A fitted model's guesses for real and hypothetical materials

ScFeAu5 in P4/mmm, (112) surface by ML-r2SCAN -> E_vac − E_F 4.5 eV
HIrP in P4/nmm, tetragonal by ML-r2SCAN -> predicted E_g 0.0 eV